Neither calculated nor measured, every value below is a machine-learned model's estimate of what the named method would find. Some random noise has been added.

If you need the complex binding energy (positive = bound) for neutral pair from neutral constituents for the P-Pd pair (P_Si–Pd_i) in zinc-blende SiGe (F-43m, ordered alloy structure), ML-predicted hybrid DFT (HSE06) gives 1.0 eV.
For a Co interstitial next to a Si-site vacancy in zinc-blende SiGe (ordered arrangement of the alloy atoms), the ML-predicted hybrid DFT (HSE06) pairing energy (positive if bound) for neutral defects is 3.4 eV.
The ML-predicted DFT (r2SCAN) data give the segregation energy per atom (most stable interface position minus a position inside the semiconductor) for an extra aluminum atom between lattice sites where LaNi$_3$ meets silicon (111) (remark: an idealized interface) as -2.8 eV.
The ML-predicted DFT (r2SCAN) value of the work of separation for rhodium (001) on bixbyite-structured scandium oxide (110) with a sheet density of 1.5e14 fluorine atoms per cm² where the two meet (remark: not checked against measurements) is about 1.2 J/m2.
With the ML-predicted hybrid DFT (HSE06) functional, the total neutral-cluster binding energy for a vacancy whose nearest neighbours include one Mg and three P in diamond cubic Si (Fd-3m) works out to 7.6 eV.
With ML-predicted hybrid DFT (HSE06), the binding energy (energy cost of separating the pair) for neutral defects for Cl substituting for O paired with interstitial Pd (Cl(O)–Pd(i)) in wurtzite BeO (P63mc) is 0.44 eV.
System: the complex formed when the titanium interstitial joins a vacancy decorated with one Ga on adjacent substitutional sites in diamond-cubic germanium (Fd-3m); functional: ML-predicted hybrid DFT (HSE06); neutral-interstitial binding energy: 2.85 eV.
The value we adopt for the ML-predicted DFT (r2SCAN) dopant segregation energy (positive if the dopant prefers the semiconductor interior to every interface site) of an interface between Y$_{0.8}$Sr$_{0.2}$O$_{1.4}$ and silicon (100) containing aluminum substituting for Si (remark: an idealized interface; a learned potential made the glass) is -1.14 eV.
